Surrogate-model predictions

Im-3m Mo(111) on I4/mmm ZrAl3(101) | ML-r²SCAN+rVV10 | work of separation: 4.27 J/m^2
Bi(0001) coating on SrMoO4(001) | ML-r²SCAN+rVV10 (remark: this method failed a lab check: a work of adhesion's change between two substrates) | work of separation: 0.28 J/m^2
I4/mcm Zr2Ni(211) on I4/mmm In(101) | ML-r²SCAN+rVV10 | work of separation: 2.61 J/m^2
anti-ThCr2Si2-type La2BiO2(101) grown on ζ-Fe2N-type W2C(111) | ML-r²SCAN+rVV10 | work of separation: 2.57 J/m^2
cubic Pd3Sn(110) grown on cubic BeS(110) | ML-r²SCAN+rVV10 (remark: this method failed a lab check: work of separation) | work of separation: 1.3 J/m^2
full-Heusler Co2FeAl(100) grown on hexagonal WSe2(0001) | ML-r²SCAN+rVV10 (remark: this method failed a lab check: work of separation) | work of separation: 1.58 J/m^2
hexagonal Ru(0001) grown on MAX-phase Ti2GaN(0001) | ML-r²SCAN+rVV10 | work of separation: 5.82 J/m^2
ferroelectric orthorhombic HfO2(100) grown on wurtzite CuI(11-20) | ML-r²SCAN+rVV10 | work of separation: 0.36 J/m^2
orthorhombic WP2(010) grown on orthorhombic MgSiN2(100) | ML-r²SCAN+rVV10 (remark: this method failed a lab check: work of separation) | work of separation: 1.69 J/m^2
I4/mmm Gd2BiO2(001) on Fm-3m CsF(100) | ML-r²SCAN+rVV10 (remark: this method failed a lab check: work of separation) | work of separation: 0.73 J/m^2
cubic YIr2(111) grown on monoclinic Y2SiO5(11-1) | ML-r²SCAN+rVV10 (remark: this method failed a lab check: work of separation) | work of separation: 1.73 J/m^2
Ru(0001) on Al2O3(100) (β-gallia structure) | ML-r²SCAN+rVV10 (remark: this method failed a lab check: a work of adhesion's change between two substrates) | work of separation: 0.8 J/m^2
hexagonal Hf(0001) grown on D019 Ti3Al(0001) | ML-r²SCAN+rVV10 | work of separation: 4.05 J/m^2
cubic SiGe(110) grown on trigonal La2O2Se(0001) | ML-r²SCAN+rVV10 | work of separation: 0.94 J/m^2
P63/mmc Mg(10-11) on I4/mcm Ba3SiO5(112) | ML-r²SCAN+rVV10 (remark: this method failed a lab check: work of separation) | work of separation: 0.45 J/m^2
hexagonal MoP(10-11) grown on orthorhombic Cu3Sn(001) | ML-r²SCAN+rVV10 | work of separation: 2.57 J/m^2